Formula, Space group, Method, Result
Sr4Ca15Bi2Se22, Aea2, ML-r2SCAN+rVV10, ν 0.236
Mg2MnF6, R3, ML-r2SCAN+U, second-order elastic constant C33 111 GPa
Sr8La3ZnIn2Ga2, P-4m2, ML-r2SCAN, ν 0.235
TlBaS2Br, P21/m, ML-r2SCAN+rVV10, energy of formation including the spin-orbit interaction -1.38 eV/atom